Estimated by a model fitted to DFT

Cobalt in an interstitial position next to an antimony atom occupying a gallium lattice site in alpha-GaN was studied in estimated hybrid DFT (HSE06), where its binding energy (positive if they attract) (between neutral defects) equals -0.26 eV.